# Output of a DFT surrogate for materials that may not exist

crystal, space group, case, theory, remark, result
amorphous S83Sn17 oxide, -, -, ML-r2SCAN+rVV10, a learned potential made the glass, density 3.33 g/cm³
Al-Cu-Ag-Pt compound Al2Cu5Ag6Pt6, "P-4m2, #115", -, "ML-r2SCAN, quasi-harmonic to first order", -, mean linear thermal expansion at 300 K by r2SCAN 13.4 10⁻⁶/K
Ta-V-Al compound TaVAl2, "I4/mmm, #139", (102) surface plane, ML-r2SCAN, -, surface energy 2.11 J/m2
LaTa5, F-43m, (110) surface, ML-r2SCAN, -, work function 3.42 eV
Sr3CaN2F2, Cm, -, ML-r2SCAN, -, electronic permittivity 4.24
Y6CuZn5, Immm, -, ML-r2SCAN, -, shear modulus 38.1 GPa
copper scandium oxide (CuSc3O6), "P-1, #2", -, "ML-HSE06 with spin-orbit coupling where it matters, over all directions", -, mean electron effective mass 2.05 m_e
RuAl(110) on O-ended PtCoO2(0001) (delafossite structure), -, -, ML-r2SCAN+rVV10, this method failed a lab check, work of separation 3.56 J/m²
Y-Ag compound Y3Ag8, "C2/c, #15", (001) surface plane, ML-r2SCAN, -, adsorption energy of H by r2SCAN -0.53 eV
Au2WTiO8, P1, -, ML-r2SCAN, -, formation energy -1.59 eV/atom
barium palladium niobium antimonide (Ba2PdNbSb4), "P1, #1", -, ML-r2SCAN, -, formation energy -0.76 eV/atom
nickel germanide (Ni5Ge), "Cmmm, #65", -, ML-r2SCAN, -, estimated band gap 0.00 eV